# Neural-network predictions for materials that may not exist (not first-principles results)

With ML-r²SCAN, we obtain for cesium yttrium beryllium iodide (Cs3Y14Be2I33) (P1, #1) a hole eff. mass of 7.3 m0.
Calculations on the Al–Tl antisite pair in thallium aluminum antimonide (TlAlSb2) (R3m, #160) (charge: 0) with ML-r²SCAN+rVV10 yield an antisite pair formation energy (nearby sites) of -0.07 eV.
With ML-r²SCAN+rVV10, we obtain for C15H12Se4 (Pccm, #49) an estimated bandgap energy of 1.94 eV.
With ML-r²SCAN+rVV10 with HSE06 band edges, we obtain for Zn (0001) bonded to BaO-ended BaZrO3 (001) a Φ_Bn of 1.56 eV.
With ML-r²SCAN, we obtain for a dilute Nb dopant in Eu (Im-3m, #229) a solution enthalpy referenced to the pure solute element of 1.64 eV.
With ML-r²SCAN+rVV10, we obtain for amorphous Al65Hf25Si10 oxynitride with 50% N (remark: a learned potential made the glass) an energy of formation from the elements of -2.32 eV per atom.
Calculations on Y (0001) bonded to N-ended Ta2N (−12−11) with ML-r²SCAN+rVV10 (remark: this method failed a lab check) yield a reversible work per unit area to separate the interface into two free surfaces of 3.25 J m⁻².
Calculations on the (111) facet of nickel palladium silicide (Ni3PdSi4) (Pmm2, #25) with ML-r²SCAN yield a surface energy γ of 1.58 J m⁻².
With ML-r²SCAN+rVV10, we obtain for Cr (110) bonded to V-ended V3Si (001) (remark: this method failed a lab check) a reversible work per unit area to separate the interface into two free surfaces of 4.19 J m⁻².
With ML-HSE06+SOC, we obtain for the Si/In0.0625Al0.9375As0.0625P0.9375 interface on GaAs0.5625P0.4375(001) (remark: this method failed a lab check) a valence band offset ΔE_v (positive if lower in the second layer) of 0.69 eV.
With ML-r²SCAN+rVV10, we obtain for a-Sr12.1Al9.7Hf10.1Si7O61 (remark: a learned potential made the glass) a density (d) of 5.06 g/cc.
Calculations on amorphous In87Zr13 oxynitride with 65% N with ML-r²SCAN with HSE06's shift (remark: a learned potential made the glass; this method failed a lab check) yield an estimated optical band gap (Tauc) of 1.62 eV.
With ML-r²SCAN+U, we obtain for RaVS2O8 (R-3, #148) a modulus of rigidity of 33.9 GPa.
With ML-r²SCAN, we obtain for terbium copper antimonide (Tb3Cu3Sb4) (I-43d, #220) an electronic dielectric constant of 23.5.
Calculations on CaGe deposited on diamond (110) with ML-r²SCAN yield a specific interface energy γ_i of 3.94 J m⁻².
Calculations on calcium gallium nitride (Ca3Ga2N4) (C2/c, #15) (evaluated at temperature T = 300 K) with ML-r²SCAN yield an isotopically pure lattice thermal conductivity of 4.9 W m⁻¹ K⁻¹.
With ML-r²SCAN+rVV10, we obtain for a-Hf17.5Zr7Ti5.3Sr5.3O64.9 (remark: a learned potential made the glass) a Young's modulus (Y) of 121 GPa.
With ML-r²SCAN+U, we obtain for barium neptunium oxide (Ba2Np2O7) (Imma, #74) a ΔH_f of -3.37 eV per atom.
With ML-HSE06+SOC, we obtain for the GaAs0.0625P0.3125Sb0.625/AlAs interface on GaAs(110) (remark: this method failed a lab check) a conduction band offset ΔE_c (positive if lower in the first layer) of -0.01 eV.
With ML-r²SCAN+rVV10, we obtain for C12H18F2N2O2 (Cm) a hole eff. mass of 9.6 m0.
Calculations on a vacant P site in barium calcium indium phosphide (Ba2CaIn2P4) (P1, #1) (growth conditions giving the lowest defect formation energy) with ML-r²SCAN+rVV10 with HSE06 band edges (remark: further charges may be stable) yield a formation energy (E_F = E_g/2) of 1.08 eV.
Calculations on the a-Al2O3/crystalline Ni3Pt interface, with 4.5 interfacial O atoms per nm² with ML-r²SCAN (remark: a learned potential made the glass; this method failed a lab check) yield a WF_eff of 5.97 eV.
Calculations on lead yttrium fluoride (PbY2F8) (C2/c, #15) with ML-r²SCAN+rVV10 yield a hole eff. mass of 5.2 m0.
With ML-r²SCAN, we obtain for Mg3In28CrN32 (P1) a ΔH_f of -0.17 eV per atom.